These calculated values have been blurred a little, so none is exact

Calculations on Si on Hf's site next to a vacancy of Hf in HfSiO4 (I41/amd) with approximate DFT-HSE06 yield a trap depth E_c − E_t (−/2−) of 6.13 eV.
Calculations on diffusion of interstitial Cu in orthorhombic YF3 (q = +1) with approximate DFT-r2SCAN yield an energy barrier for migration along [0 1 0] of 0.71 eV.
With approximate DFT-HSE06, we obtain for the (P(In) + Si(In)) complex in zinc-blende InP a trap level E_t − E_v (3+/2+) of 0.85 eV.
Calculations on the (Cd(Ga) + Li(Ga)) complex in hexagonal GaN with approximate DFT-HSE06 (remark: the host may rearrange around Cd_Ga–Li_Ga(0)) yield a trap level E_t − E_v (0/2−) of 1.11 eV.
Calculations on V(Al)-mediated Fe(Al) diffusion in θ-Al2O3 (q = -3, unpaired electrons: 5) with approximate DFT-r2SCAN yield an energy barrier for migration along [0 1 0] of 2.95 eV.
Calculations on diffusion of interstitial Fe in ordered zinc-blende Si0.5Ge0.5 (q = 0, unpaired electrons: 2) with approximate DFT-r2SCAN (remark: The search reached its limit of time before it had tried every likely hop, so a lower path is likelier than usual) yield a migration energy (E_m) for three-dimensional transport of 1.2 eV.
With approximate DFT-HSE06, we obtain for the (Zn(Cu) + H(i)) complex in cuprite (Cu2O) (remark: the host may rearrange around H_i(-1)) an association energy ((Zn(Cu)-H(i))′ from Zn(Cu)^× + H(i)′, energy released on pairing) of 0.28 eV.
Calculations on the (Al(Hf) + N(O)) complex in monoclinic HfO2 (P21/c) with approximate DFT-HSE06 (remark: Al_Hf–N_O(+4) has rearranged away from the named sites) yield a trap level E_t − E_v (4+/3+) of 0.47 eV.